Crystal & Symmetry & Theory & Estimated band gap [eV] \\
\hline
tetragonal LaY$_2$MgN & P4/mmm, No. 123 & ML-r2SCAN & 0.00 \\